Estimates, from a fitted model

For each compound: ML-estimated energy gap [eV]; ML-estimated enthalpy of formation ΔH_f [eV/atom]; ML-estimated thermal conductivity κ [W/(m K)]; ML-estimated bulk modulus [GPa]; ML-estimated volume per atom [Å^3]
Nd4Te0.6Se2.4O4 (Amm2), 2.0 -3.0 1.9 84 20.1
VEuSeF, 1.0 -2.4 2.9 66 18.75
Hf3Cr6CdNi4O20, 2.5 -2.4 3.6 211 10.28
NaMg2S4In, 3.4 -1.4 2.6 52 21.5
Cu2MgSn0.3Si0.7S4 (I-4), 2.5 -0.8 1.7 80 19.30
Mg3Sn2S7, 2.5 -1.1 1.7 54 21.3
Sr6SnO0.4S7.6, 2.9 -2.1 1.3 51 25.9
Zn(ClO3)2, 6.9 -0.42 1.6 20.9 14.31
Ba3PN, 1.1 -1.0 1.1 34.7 29.9
Na2SrSiS4, 4.3 -1.6 1.5 36.0 22.6
Ga0.88Hg0.1Sb0.9Te0.12, 0.61 -0.22 2.9 56 28.9
Cu6Ge6O24Li12, 3.1 -1.9 4.9 86 10.62
Sr2ZnAl2O6, 5.7 -3.1 2.3 107 13.39
ScBi4AsO10, 3.2 -1.7 1.0 76 14.80
TiYCuSe3, 0.67 -1.4 1.1 66 20.6
BaTiN2, 1.6 -1.5 5.4 104 16.19
MnBr1.9I0.1, 4.8 -1.2 1.6 19.7 27.9
Na3Bi0.92Sb0.08S3, 2.1 -1.0 0.80 25.3 23.5
BaSe0.8S0.2, 3.3 -2.3 3.3 42.4 35.0
MgCu2SiS0.44O3.56, 3.3 -2.1 1.5 111 12.22
K2SiHgTe4 (I-42m), 1.4 -0.63 0.56 18.5 32.9
Na2AgAsS4, 2.3 -0.63 0.70 28.8 23.2
Ag2TeSe3, 1.2 -0.10 0.43 28.3 25.1
Ba0.75Ca0.25I2 (Pnma), 4.9 -2.0 0.51 20.1 42.1